Predictions of a model fitted to DFT for known or invented materials (not simulated directly).

ML-DFT (r2SCAN) run on Tm₂SnO₅ (P2₁/c) finished: bulk modulus K = 155 GPa